{"formula": "PtGa2 in contact with InGaAs2(001)", "xc": "ML-r2SCAN", "interface energy per unit area [J/m²]": 0.85}